At the ML-DFT-r2SCAN level, MnAg2SiS4 in I-42m shows a ΔHf of -0.63 eV atom⁻¹. At the ML-r2SCAN on a learned potential's paths level, O diffusion via vacancies in LuAP (AlLuO3) (ion charge: -2, path: the easiest) shows an activation barrier for hopping of 0.78 eV. At the ML-DFT-r2SCAN level, amorphous 56.7SiO2-32.2CaO-11.1Al2O3 (mol%) (remark: a learned potential made the glass) shows an ε(0) of 7.23. At the ML-DFT-r2SCAN level, Nb23Ti6Ge11 in P6222 (remark: without LO-TO splitting) shows a maximum zone-center phonon frequency (no LO-TO splitting) of 315 cm-1.